{"formula": "tetragonal RaHCl", "sg": "P4/nmm, tetragonal", "xc": "ML-r2SCAN+rVV10", "electron mass m* in the basal (ab) plane [m0]": 0.43}
{"formula": "hexagonal PtBaNaH3", "sg": "P63/mmc, hexagonal", "xc": "ML-DFT (r2SCAN)", "electron mass m* in the basal (ab) plane [m0]": 0.68}
{"formula": "trigonal Ta3SBr6Sc", "sg": "P3m1, trigonal", "xc": "ML-r2SCAN+rVV10", "electron mass m* in the basal (ab) plane [m0]": 3.4}
{"formula": "La3GdNi2O8", "sg": "P4mm", "xc": "ML-DFT (r2SCAN)", "electron mass m* in the basal (ab) plane [m0]": 0.69}
{"formula": "hexagonal Pb2Mo6Fe4S3O24", "sg": "P63mc, hexagonal", "xc": "ML-r2SCAN+U", "electron mass m* in the basal (ab) plane [m0]": 12.9}
{"formula": "hexagonal BeAlLa3S7", "sg": "P63, hexagonal", "xc": "ML-DFT (r2SCAN)", "electron mass m* in the basal (ab) plane [m0]": 1.71}
{"formula": "tetragonal NbAlO4", "sg": "I-4, tetragonal", "xc": "ML-DFT (r2SCAN)", "electron mass m* in the basal (ab) plane [m0]": 2.10}
{"formula": "tetragonal AgY5Te8", "sg": "I-4, tetragonal", "xc": "ML-r2SCAN+rVV10", "electron mass m* in the basal (ab) plane [m0]": 0.79}